Estimated by a model fitted to DFT

ML-predicted r2SCAN predicts that Hf$_{\mathrm{i}}$ migration in zinc-blende ZnS (q = +4) has a migration barrier of 1.86 eV.
estimated HSE06 gives substitutional Cd on the Y site neighboring substitutional Zn on the Y site in C-type Y$_{2}$O$_{3}$ (remark: shallow levels aren't counted) a transition level above valence band (-2/-4) of 5.58 eV.
ML-estimated HSE06 predicts that substitutional La on the Al site neighboring vanadium at an interstitial site in alpha-Al$_{2}$O$_{3}$ (remark: shallow levels aren't counted) has a transition level above valence band (+3/+2) of 2.34 eV.
surrogate HSE06 predicts that substitutional S on the O site neighboring N at an interstitial site in cuprite (Cu$_{2}$O) has a binding energy (positive if they attract) (S_O(0) + N_i(+1) → S_O–N_i(+1)) of 0.27 eV.